# A fitted model's guesses for possibly hypothetical materials (not first-principles results)

orthorhombic Ir<sub>2</sub>ZrSi in Pnma
functional: ML-r2SCAN meta-GGA
shear modulus: 89 GPa

orthorhombic ZnTi<sub>6</sub>N<sub>4</sub> in Cmcm
functional: ML-r2SCAN meta-GGA
estimated E<sub>gap</sub>: 0.00 eV

BaO-ended barium stannate (001) with a barium(110) overlayer
functional: ML-r²SCAN+rVV10 with HSE06 band edges
electron Schottky barrier: -0.74 eV

tetragonal Ac<sub>3</sub>YAl<sub>4</sub>Zn<sub>12</sub> in P4/mbm
functional: ML-r2SCAN meta-GGA
ρ(300 K): 37.0 micro-ohm cm

monoclinic Ti<sub>4</sub>InN in P2/m, neutral nitrogen vacancy (V<sub>N</sub>), N-rich regime
functional: ML-r2SCAN meta-GGA
E<sub>form</sub>: 4.48 eV

AlAsSb (Sb content 56.25%)–In<sub>0.8125</sub>Ga<sub>0.1875</sub>As<sub>0.8125</sub>P<sub>0.1875</sub> heterointerface on a (001) GaAs<sub>0.375</sub>Sb<sub>0.625</sub> substrate
functional: ML-HSE06 with spin–orbit coupling
remark: this method failed a lab check
valence-band edge of AlAs<sub>0.4375</sub>Sb<sub>0.5625</sub> above that of In<sub>0.8125</sub>Ga<sub>0.1875</sub>As<sub>0.8125</sub>P<sub>0.1875</sub>: 0.05 eV

a-B<sub>36</sub>Ge<sub>20</sub>Se<sub>44</sub>
functional: ML-r²SCAN+rVV10
remark: a learned potential made the glass
formation energy E<sub>f</sub>: -0.14 eV/atom

a-Ca<sub>0.64</sub>Nb<sub>0.22</sub>Si<sub>0.14</sub>O<sub>x</sub>N<sub>y</sub> (N/(N+O) = 0.5)
functional: ML-r²SCAN with HSE06's shift
remark: a learned potential made the glass; this method failed a lab check
estimated E<sub>g</sub> (Tauc): 3.42 eV

amorphous Sb57Ge4Se39
functional: ML-r²SCAN+rVV10
remark: a learned potential made the glass
density: 5.59 g/cm³

LiCdSbO4 in P21/m, (011) surface
functional: ML-r2SCAN meta-GGA
specific surface energy: 0.79 J m-2

platinum(111)/1L-GeSe contact
functional: ML-r²SCAN+rVV10 with HSE06 band edges
remark: this method failed a lab check
electron Schottky barrier: 1.04 eV

cubic K<sub>2</sub>Pb<sub>2</sub>S<sub>3</sub> in I2<sub>1</sub>3, (110) slab
functional: ML-r²SCAN+rVV10
specific surface energy: 0.37 J m-2